Properties predicted by machine learning for known or invented materials (not calculations):

ML-r2SCAN+rVV10 gives the (130) facet of orthorhombic SrCaMgAs2 (space group Cmc21, #36) an ionization potential of 3.5 eV. ML-r2SCAN gives the (111) facet of monoclinic PaTa2Bi3O12 (space group C2/c, #15) an ionization potential of 6.3 eV. ML-r2SCAN+U+rVV10 gives the (011) facet of orthorhombic Fe2S3 (space group Cmcm, #63) an ionization potential of 6.1 eV. ML-r2SCAN+U predicts that the (10-11) facet of rhombohedral LaAuO2 (space group R-3m, #166) has an ionization potential of 4.3 eV. ML-r2SCAN gives the (100) facet of monoclinic RaY2F8 (space group C2/m, #12) an ionization potential of 8.8 eV. ML-r2SCAN+rVV10 gives the (111) facet of monoclinic SrY4O7 (space group C2/c, #15) an ionization potential of 5.2 eV. ML-r2SCAN predicts that the (111) surface of Cs2LiGdH6 (space group Fm-3m) has an ionization potential of 4.0 eV. ML-r2SCAN gives the (100) facet of cubic Pb2PoTe (space group Fd-3m, #227) an ionization potential of 4.7 eV. ML-r2SCAN predicts that the (010) surface of ZnCN2 (space group Pna21) has an ionization potential of 6.0 eV. ML-r2SCAN predicts that the (010) facet of triclinic Ca2Be19N14 (space group P1, #1) has an ionization potential of 4.1 eV. ML-r2SCAN+rVV10 predicts that the (100) facet of monoclinic KBaLu2I9 (space group P21/c, #14) has an ionization potential of 6.5 eV. ML-r2SCAN predicts that the (110) facet of cubic AcBaSnTaO6 (space group F-43m, #216) has an ionization potential of 4.9 eV. ML-r2SCAN+rVV10 gives the (011) facet of orthorhombic TlSbO4 (space group Cmcm, #63) an ionization potential of 7.6 eV. ML-r2SCAN predicts that the (111) facet of monoclinic LaNbO4 (space group C2/c, #15) has an ionization potential of 6.8 eV. ML-r2SCAN gives the (101) facet of orthorhombic Mn4InPd2O13 (space group Pbcm, #57) an ionization potential of 6.3 eV. ML-r2SCAN gives the (001) surface of TlAg3S2 (space group C2/m) an ionization potential of 4.3 eV. ML-r2SCAN+rVV10 gives the (11-20) facet of rhombohedral Na4SrI6 (space group R-3c, #167) an ionization potential of 6.2 eV. ML-r2SCAN predicts that the (10-1) facet of monoclinic Bi2O3 (space group C2/m, #12) has an ionization potential of 5.0 eV. ML-r2SCAN+rVV10 gives the (11-20) facet of rhombohedral MnAl4As4Se (space group R3m, #160) an ionization potential of 5.5 eV. ML-r2SCAN+rVV10 predicts that the (21-31) facet of rhombohedral Eu6NpO12 (space group R-3, #148) has an ionization potential of 5.0 eV. ML-r2SCAN gives the (01-12) surface of ZnMnF6 (space group R-3) an ionization potential of 9.8 eV. ML-r2SCAN+rVV10 gives the (010) facet of monoclinic Cu2ZnSiTeS3 (space group Cm, #8) an ionization potential of 5.4 eV. ML-r2SCAN+rVV10 predicts that the (010) surface of Ca2BeO3 (space group Cmce) has an ionization potential of 4.0 eV. ML-r2SCAN+rVV10 gives the (101) facet of tetragonal NiAt2 (space group I41/acd, #142) an ionization potential of 5.3 eV. ML-r2SCAN+D4 predicts that the (10-14) facet of rhombohedral BiOI (space group R-3m, #166) has an ionization potential of 5.9 eV. ML-r2SCAN predicts that the (010) facet of orthorhombic KSi3As2Te (space group Pbam, #55) has an ionization potential of 3.9 eV. ML-r2SCAN predicts that the (100) surface of BaPd(CrO3)2 (space group C2/c) has an ionization potential of 3.1 eV. ML-r2SCAN predicts that the (11-20) facet of rhombohedral Tb2S3 (space group R-3c, #167) (remark: 4f levels left out) has an ionization potential of 6.0 eV. ML-r2SCAN predicts that the (100) facet of tetragonal K4Pd2GeSi9S24 (space group P4/n, #85) has an ionization potential of 5.1 eV. ML-r2SCAN+rVV10 gives the (101) facet of orthorhombic PrCrS3 (space group Pnma, #62) (remark: 4f levels left out) an ionization potential of 5.6 eV. ML-r2SCAN predicts that the (02-1) facet of triclinic BaBi6O4(PO4)4 (space group P-1, #2) has an ionization potential of 6.3 eV. ML-r2SCAN gives the (010) surface of LaGa3O6 (space group Pbcn) an ionization potential of 6.5 eV.